compound; space group; theory; dip reflectivity R_dip [%]
ZrReGa5; P4/mmm; ML-r²SCAN; 43
Se₂B₂Au; P4/mbm; ML-r²SCAN; 22
BaAg₂Fe; P6₃/mmc; ML-r²SCAN; 44
GaHfSn; I-4m2; ML-r²SCAN; 47
Ag3Au12Bi; P4/mmm; ML-r²SCAN; 50
Hf₂Si; I4/mcm; ML-r²SCAN; 44
ScPtCuIn; F-43m; ML-r²SCAN; 30
Sc₂₄Al₁₆C₁₅Se₂₀O₅; Cmm2; ML-r²SCAN; 25
V₉MoRu₂; Pm; ML-r²SCAN; 58
Hf₂Pt₂Au; Cmcm; ML-r²SCAN; 36
Ir₂Rh₃Mg; P-3m1; ML-r²SCAN; 68
BaNi₄Ag₂; P4₂/mnm; ML-r²SCAN; 49
LiAg₃In; P2₁/m; ML-r²SCAN; 59
Zr₄AlC₂Bi; P4/mmm; ML-r²SCAN; 42
MnIrVAl; F-43m; ML-r²SCAN; 56
Mg5Pd2Ag; Pbam; ML-r²SCAN; 62
MgCuN₂; Cmcm; ML-r²SCAN; 31
Ta₄Ir₅Al; Pmmm; ML-r²SCAN; 44
Nb12Al3V4Pb; Pm-3n; ML-r²SCAN; 55
Cu₂PdSnS₄; I-42m; ML-r²SCAN; 12
Se4AuGa5; P4/mmm; ML-r²SCAN; 40
Ni₂AsTe; P-6m2; ML-r²SCAN; 39
BaZrAu₂Sc₂; P-4m2; ML-r²SCAN; 42
Ca6In2Sn4Rh9; Cmm2; ML-r²SCAN; 45